Rough figures, taken from calculations and perturbed at random.

Question: For nitrogen substituting for oxygen next to an interstitial lithium atom in monoclinic HfO2, what is the (2+/0) charge transition level below the CBM in approximate DFT-HSE06? Answer: about 4.86 eV.
The (2-/4-) charge transition level below the CBM for magnesium substituting for silicon next to an interstitial oxygen atom in β-Si3N4 (remark: the host may rearrange around Mg_Si–O_i(-4); Mg_Si–O_i(-4) may not be converged; Mg_Si–O_i can rearrange into a lower defect), according to approximate DFT-HSE06, is 2.74 eV.
The approximate DFT-HSE06 prediction for the (0/-) charge transition level below the CBM of boron substituting for carbon next to chlorine substituting for carbon in 4H-SiC is 0.5 eV.
In the case of F on O's site next to N on O's site in HfZrO4 (Pc, an ordered alloy), the (-/2-) charge transition level below the CBM from approximate DFT-HSE06 is 0.5 eV.
With approximate DFT-HSE06, the (+/0) charge transition level below the CBM for a substitutional tin dopant next to an interstitial chlorine atom in Si (remark: Sn_Si–Cl_i(+1) is lower with its parts further apart) is about -0.26 eV.
Going by approximate DFT-HSE06, the (5-/6-) charge transition level below the CBM for Ta on Hf's site next to interstitial H in HfZrO4 (Pc, an ordered alloy) (remark: some electrons of Ta_Hf–H_i(-5) may be the host's own; Ta_Hf–H_i(-5) may not be converged; some electrons of Ta_Hf–H_i(-6) may be the host's own; Ta_Hf–H_i(-6) may not be converged; the host may rearrange around Ta_Hf–H_i(-6)) should be -0.52 eV.
Based on approximate DFT-HSE06, the (2+/+) charge transition level below the CBM for oxygen substituting for carbon next to titanium substituting for silicon in 4H-SiC is estimated at 1.50 eV.
Q: What is the approximate DFT-HSE06 (3-/4-) charge transition level below the CBM for calcium substituting for hafnium next to silicon substituting for hafnium in monoclinic HfO2 (remark: some electrons of Ca_Hf–Si_Hf(-3) may be the host's own; some electrons of Ca_Hf–Si_Hf(-4) may be the host's own; Ca_Hf–Si_Hf(-4) may not be converged)? A: -0.27 eV.
Approximate DFT-HSE06 | Ge on Zr's site next to Nb on Zr's site in monoclinic ZrO2 (P21/c) | (+/-) charge transition level below the CBM | about 1.78 eV
What does approximate DFT-HSE06 give for the (0/-) charge transition level below the CBM of copper substituting for gallium next to an interstitial lithium atom in GaAs? about 1.07 eV.
Approximate DFT-HSE06 puts the (7+/5+) charge transition level below the CBM for nitrogen substituting for oxygen next to titanium substituting for zirconium in monoclinic ZrO2 (remark: N_O–Ti_Zr(+7) may not be converged; N_O–Ti_Zr(+5) may not be converged) at about 5.2 eV.
Approximate DFT-HSE06 | titanium substituting for hafnium next to a vacancy on the oxygen sublattice in hafnon (HfSiO4) | (0/-) charge transition level below the CBM | 3.04 eV
For carbon substituting for oxygen next to indium substituting for gallium in β-Ga2O3, the (0/-) charge transition level below the CBM at the approximate DFT-HSE06 level of theory is about 0.50 eV.
For nitrogen substituting for oxygen next to silicon substituting for hafnium in m-HfO2 (remark: some electrons of N_O–Si_Hf(-2) may be the host's own), the approximate DFT-HSE06 (-/2-) charge transition level below the CBM is about -0.16 eV.
This section concerns an interstitial oxygen atom next to an interstitial oxygen atom in 4H-SiC, whose (0/2-) charge transition level below the CBM in approximate DFT-HSE06 is about 0.2 eV.
Using approximate DFT-HSE06, we find that the (0/2-) charge transition level below the CBM for a magnesium divacancy in MgO (remark: v_Mg–v_Mg(0) can rearrange into a lower defect; the host may rearrange around v_Mg–v_Mg(0)) is about 5.8 eV.
